These calculated values have been blurred a little, so none is exact

- MgO (Fm-3m), Cr migration by the interstitial mechanism, rock-salt, charge +1, unpaired electrons: 5: approximate r2SCAN rate-limiting migration barrier (in all three dimensions) 0.93 eV
- TiO2 (P42/mnm), Cl_i in the -1 charge state, rutile: approximate HSE06 (remark: r2SCAN's barrier changed by +0.42 eV from the smaller supercell to the larger, so it may not be converged in the cell's size; In r2SCAN another form that isn't compact lies up to 0.5 eV below the one that the barrier counts from) kinetic barrier to long-range diffusion (in all three dimensions) 1.88 eV
- ZrO2, diffusing Au interstitials carrying total charge +3, monoclinic: approximate r2SCAN migration barrier (within the (1 0 0) plane) 4.16 eV
- 4H-SiC, interstitial K carrying total charge +1: approximate r2SCAN (remark: r2SCAN's barrier changed by -0.42 eV from the smaller supercell to the larger, so it may not be converged in the cell's size; At the highest saddle the closed shell isn't the lowest electronic state) long-range migration barrier (within the (0 0 1) plane) 2.6 eV
- Y2O3 (Ia-3), +2 state of Mo atom at an interstitial site, bixbyite, unpaired electrons: 2: approximate HSE06 (remark: If the spin changes on the way, to 4 unpaired electrons, the barrier in r2SCAN could be as low as 2.21 eV; If the spin changes on the way, to 4 unpaired electrons, the barrier in HSE06 could be as low as 2.28 eV) kinetic barrier to long-range diffusion (in all three dimensions) 2.98 eV
- BN, Ge(i)(0), hexagonal, unpaired electrons: 2: approximate r2SCAN rate-limiting migration barrier (within the (0 0 1) plane) 0.83 eV
- Rh (Fm-3m), Ru_Rh–V_Rh pair, fcc: approximate r2SCAN migration energy (in all three dimensions) 1.93 eV
- BeO (P63mc), vacancy-mediated F_O (V_O partner) carrying total charge +3, wurtzite: approximate r2SCAN (remark: The guest and the vacancy have formal charges of one sign, so they may repel, and be kept together only by the definition) long-range migration barrier (within the (0 0 1) plane) 2.37 eV
- rutile SnO2, Li interstitial [+1]: approximate HSE06 energy barrier for diffusion (excluding formation) (along [0 0 1]) 0.43 eV
- LiTaO3, Ca_int, q = +2, rhombohedral: approximate r2SCAN (remark: In r2SCAN the search met a form with two or more host atoms on other elements' sites, 3.2 eV under the path's top) migration barrier (in all three dimensions) 4.97 eV
- ZnS (F-43m), Li migration by the interstitial mechanism, zinc-blende, charge +1: approximate r2SCAN rate-limiting migration barrier (in all three dimensions) 0.47 eV
- zinc-blende GaSb, interstitial La atoms in charge state +3: approximate HSE06 energy barrier for diffusion (excluding formation) (in all three dimensions) 2.16 eV